About these data: all values are estimated by a machine-learned model of the named method and are neither calculated nor measured. Some random noise has been added.

The entry for the Au_i-F_i complex in ceria (CeO2) (#225) records the ML-estimated DFT-HSE06 binding energy (neutral pair from neutral constituents, positive means attraction) as 1.25 eV.
Entry for silicon on the nitrogen site complexed with aluminum in an interstitial position in alpha-gallium mononitride: ML-estimated DFT-HSE06 association energy (neutral defects, energy released on pairing) = 3.5 eV.
For interstitial F next to interstitial Pd in zinc-blende ZnS (F-43m), the binding energy (positive if they attract) (between neutral defects) expected from ML-estimated DFT-HSE06 is 2.6 eV.
For reference, the ML-estimated DFT-HSE06 Eb for neutral defects (> 0 is attractive) for yttrium replacing silicon next to nitrogen replacing oxygen in tetragonal hafnium orthosilicate (I4_1/amd, #141) is 1.04 eV.
Within the ML-estimated DFT-HSE06 approximation, the E_bind (neutral pair from neutral constituents, isolated defects minus complex) for the Al(Sn)-Hfᵢ complex in rutile tin(IV) oxide (P4₂/mnm, no. 136) takes the value 5.2 eV.
Note that the ML-estimated DFT-HSE06 pairing energy (> 0 is attractive) for neutral pair from neutral constituents for the iron–chromium complex (Fe_La–Crᵢ) in rhombohedral lanthanum aluminate (R3̄c) is 5.1 eV.
The ML-estimated DFT-HSE06 prediction for the binding energy E_b for neutral pair from neutral constituents (positive = bound) of interstitial H next to interstitial Pd in ceria (CeO2) (Fm-3m) is about 1.00 eV.
Density functional theory with ML-estimated DFT-HSE06 puts the binding energy (positive if they attract) (between neutral defects) for S on O's site next to Sc on Be's site in wurtzite BeO (P63mc) at -0.87 eV.
Note on Cl on S's site next to N on S's site in 2H-WS2 (P63/mmc): binding energy E_b for neutral pair from neutral constituents (positive = bound) with ML-estimated DFT-HSE06 is 1.7 eV.
The ML-estimated DFT-HSE06 functional places the E_bind (energy released on pairing) for neutral defects for a complex of substitutional Fe on the La site and the Cu interstitial in rhombohedral perovskite lanthanum aluminate at about 3.1 eV.
The ML-estimated DFT-HSE06 value of the pair binding strength (energy by which the neutral pair lies below its separate neutral constituents) for indium occupying one Te site next to a single copper adatom in 1L-MoTe₂ is about 1.0 eV.
For the F-Ru pair (F(i)–Ru(i)) in rutile (titanium(IV) oxide), the ML-estimated DFT-HSE06 association energy (isolated defects minus complex) for neutral defects is 2.8 eV.
The defect-pair binding energy obtained with ML-estimated DFT-HSE06 for one chlorine atom in place of a host S atom adjacent to oxygen occupying one S site in 1L-WS₂ (remark: all defects neutral) is 0.8 eV.
For reference, the ML-estimated DFT-HSE06 binding energy (positive if they attract) (between neutral defects) for a H–Si defect pair (H_i–Si_Ge) in tetragonal GeO2 is 0.9 eV.
If you need the binding energy (isolated defects minus complex) for neutral pair from neutral constituents for an interstitial molybdenum atom paired with an interstitial nitrogen atom in zinc-blende GaSb, ML-estimated DFT-HSE06 gives about 2.5 eV.
[ML-estimated DFT-HSE06] The pair binding energy for the Sn_W substitutional defect directly beside manganese occupying one W site in 1L-WS₂ (remark: all defects neutral) is 1.1 eV.
The binding energy (energy released when two neutral defects form a neutral pair) obtained with ML-estimated DFT-HSE06 for the first-neighbour pair formed by an extra tungsten atom on the monolayer and nitrogen on the Se sublattice in 1L-MoSe₂ is about 1.60 eV.
If ML-estimated DFT-HSE06 is used for the complex formed by Sb at the N position and B at the Ga position in alpha-GaN, the resulting binding energy (positive if they attract) (between neutral defects) is 1.42 eV.
